Learned estimates of DFT results (not calculations)

According to ML-DFT-r2SCAN, La₂Ag₄ZnAl₃ (P-4m2) has a density of 6.6 g/cm³. According to ML-DFT-r2SCAN, Ag₅InSn₂ (I4/mmm) has a ρ_0λ product of 11 ×10⁻¹⁶ Ω m².